Neural-network predictions for known or invented materials (not first-principles results):

## rhombohedral AsPSnZn (R3m, #160)
ML-r²SCAN+rVV10 results
κ_min: 0.677 W m-1 K-1

## Sr3LuRu2O9 (P-3m1)
ML-DFT-r2SCAN results
remark: probably metallic, and in good metals electrons carry most of the heat
κ_min: 1.38 W m-1 K-1

## SrTaF7 (P-1)
ML-DFT-r2SCAN results
κ_min: 0.772 W m-1 K-1

## orthorhombic Ba₂GaInS₅ (Cmc2₁, #36)
ML-r²SCAN+rVV10 results
κ_min: 0.537 W m-1 K-1

## monoclinic GeRh₈ (C2/m, #12)
ML-DFT-r2SCAN results
remark: probably metallic, and in good metals electrons carry most of the heat
κ_min: 1.21 W m-1 K-1

## Sn2OSe (I-42d)
ML-DFT-r2SCAN results
κ_min: 0.367 W m-1 K-1

## orthorhombic BCuPt₂ (Cmcm, #63)
ML-DFT-r2SCAN results
remark: probably metallic, and in good metals electrons carry most of the heat
κ_min: 0.85 W m-1 K-1

## CaGeTe2 (C2/c)
ML-r²SCAN+rVV10 results
κ_min: 0.459 W m-1 K-1

## monoclinic Bi₂O₅Pb₂ (P2₁/c, #14)
ML-DFT-r2SCAN results
κ_min: 0.450 W m-1 K-1

## orthorhombic CuLaPb₂Se₄ (Cmcm, #63)
ML-r²SCAN+rVV10 results
κ_min: 0.436 W m-1 K-1

## orthorhombic Pt₆TaY₂ (Cmmm, #65)
ML-DFT-r2SCAN results
remark: probably metallic, and in good metals electrons carry most of the heat
κ_min: 0.653 W m-1 K-1

## monoclinic Bi₄Cd₂GeO₁₀ (P2₁/m, #11)
ML-DFT-r2SCAN results
κ_min: 0.636 W m-1 K-1

## YAgAl2 (R-3m)
ML-DFT-r2SCAN results
remark: probably metallic, and in good metals electrons carry most of the heat
κ_min: 0.90 W m-1 K-1

## tetragonal GeP₄Si₂ (P4̄2m, #111)
ML-DFT-r2SCAN results
κ_min: 1.17 W m-1 K-1

## MgSnSb2Ir4 (Pm)
ML-DFT-r2SCAN results
remark: probably metallic, and in good metals electrons carry most of the heat
κ_min: 0.673 W m-1 K-1

## orthorhombic AsP₃S₂Sc₆ (Pmm2, #25)
ML-DFT-r2SCAN results
remark: probably metallic, and in good metals electrons carry most of the heat
κ_min: 1.25 W m-1 K-1

## orthorhombic Pd₆SnTi₅ (Cmmm, #65)
ML-DFT-r2SCAN results
remark: probably metallic, and in good metals electrons carry most of the heat
κ_min: 0.86 W m-1 K-1

## orthorhombic Au₆In₃Pt₇Rh₈Sr₃ (Amm2, #38)
ML-DFT-r2SCAN results
remark: probably metallic, and in good metals electrons carry most of the heat
κ_min: 0.644 W m-1 K-1

## hexagonal LiTaTe₂ (P6₃/mmc, #194)
ML-r²SCAN+rVV10 results
κ_min: 0.556 W m-1 K-1

## monoclinic Ir₅P₄Sc₃ (Pm, #6)
ML-DFT-r2SCAN results
remark: probably metallic, and in good metals electrons carry most of the heat
κ_min: 1.00 W m-1 K-1

## tetragonal Pd₄Sb₃SiY₄ (P4/mmm, #123)
ML-DFT-r2SCAN results
remark: probably metallic, and in good metals electrons carry most of the heat
κ_min: 0.661 W m-1 K-1

## monoclinic CaSe₆Y₅ (P2/m, #10)
ML-r²SCAN+rVV10 results
remark: probably metallic, and in good metals electrons carry most of the heat
κ_min: 0.682 W m-1 K-1

## hexagonal AlSi₂Y₆ (P6̄2m, #189)
ML-DFT-r2SCAN results
remark: probably metallic, and in good metals electrons carry most of the heat
κ_min: 0.687 W m-1 K-1

## orthorhombic HfHoNi₄Zn₆ (Pbcn, #60)
ML-DFT-r2SCAN results
remark: probably metallic, and in good metals electrons carry most of the heat
κ_min: 0.89 W m-1 K-1

## orthorhombic MnH₂₀C₁₈Br₄O₈ (Cmmm, #65)
ML-r²SCAN+rVV10 results
κ_min: 0.819 W m-1 K-1

## Sn5Ag4 (I4/mmm)
ML-DFT-r2SCAN results
remark: probably metallic, and in good metals electrons carry most of the heat
κ_min: 0.391 W m-1 K-1

## LuGa2 (Cmmm)
ML-DFT-r2SCAN results
remark: probably metallic, and in good metals electrons carry most of the heat
κ_min: 0.701 W m-1 K-1

## triclinic AgFe₂O₁₂V₃ (P1̄, #2)
ML-DFT-r2SCAN results
κ_min: 1.08 W m-1 K-1

## hexagonal N₉Na₂PtTa₆Ti (P6̄m2, #187)
ML-DFT-r2SCAN results
remark: probably metallic, and in good metals electrons carry most of the heat
κ_min: 1.48 W m-1 K-1

## cubic SbTe₂ (Pa3̄, #205)
ML-DFT-r2SCAN results
remark: probably metallic, and in good metals electrons carry most of the heat
κ_min: 0.271 W m-1 K-1

## orthorhombic ordered AgTe₀.₅S₁.₅ (Pmma, #51)
ML-DFT-r2SCAN results
κ_min: 0.405 W m-1 K-1

## triclinic ordered Ba₀.₂₅Sr₀.₇₅Mg₂Sb₀.₅P₁.₅ (P1̄, #2)
ML-r²SCAN+rVV10 results
κ_min: 0.750 W m-1 K-1